Machine-learning estimates (not first-principles results):

Formula; Space group; System; Functional; Remark; Result
NiSb₂–GaN(101̄0) interface; -; -; ML-r2SCAN; -; interface energy 1.7 J/m²
ScInAl₂S₆; R3m, no. 160; -; ML-HSE06+D3; -; estimated band gap 2.5 eV
Sc2Pd3Si4; Cmce; -; ML-r2SCAN; -; estimated band gap 0.0 eV
amorphous Zr/La-doped HfO₂ (17 cation % Zr and 3 cation % La); -; -; ML-r²SCAN+rVV10; a learned potential made the glass; formation energy -3.7 eV/atom
YPd₄; Imma, no. 74; -; ML-r2SCAN; -; estimated band gap 0.0 eV
CsHf₃In₉Sb₂F₃₈; P2₁, no. 4; -; ML-r2SCAN; -; bulk modulus 25 GPa
ZnAlPS; R3m, no. 160; -; ML-r²SCAN+rVV10; -; mean lattice thermal conductivity with one isotope of each element at 300 K by the Boltzmann equation in r2SCAN 25 W/(m K)
amorphous Ir68Ti32 oxynitride with 19% N; -; -; ML-r²SCAN with HSE06's shift; "a learned potential made the glass; this method failed a lab check"; estimated Tauc gap 3.2 eV
NiBi2; Pnma; -; ML-HSE06; -; estimated band gap 0.0 eV
Rb₂Ir₃Ge₂As; Cmcm, no. 63; (0 1 0) surface; ML-PBEsol; -; surface energy 0.2 J/m2
AgRu/a-ZrO₂ interface; -; -; ML-r2SCAN; a learned potential made the glass; unrelaxed work of separation 0.6 J/m²
Zn₆B₇P₇H₃₆; P1̄, no. 2; -; ML-r2SCAN; -; electronic permittivity by r2SCAN 2.9